Estimated by a model fitted to DFT

formula	theory	remark	result
Y2BiO2(103)/CaF2(110) stack	ML-estimated r²SCAN+rVV10	this method failed a lab check: work of separation	work of separation per unit area 0.9 J m-2
Cu3Sn(021)/Ho(10-11) stack	ML-estimated r²SCAN+rVV10	-	work of separation per unit area 2.7 J m-2
RhTe(10-10)/NbSi2(10-10) stack	ML-estimated r²SCAN+rVV10	-	work of separation per unit area 2.1 J m-2
FeSn(10-10)/Ca2Sn(100) stack	ML-estimated r²SCAN+rVV10	this method failed a lab check: work of separation	work of separation per unit area 1.4 J m-2
LaNi2(100)/VP(10-10) stack	ML-estimated r²SCAN+rVV10	-	work of separation per unit area 3 J m-2
YbSi2(11-20)/NiAl(110) stack	ML-estimated r²SCAN+rVV10	-	work of separation per unit area 2.2 J m-2
P-3m1 Ti2O(0001) on Fd-3m LaRh2(100)	ML-estimated r²SCAN+rVV10	-	work of separation per unit area 4.3 J m-2
V(110) in contact with ZnF2(110) (rutile structure)	ML-estimated r²SCAN+rVV10	this method failed a lab check: a work of adhesion's change between two substrates	interface separation energy 1.6 J m-2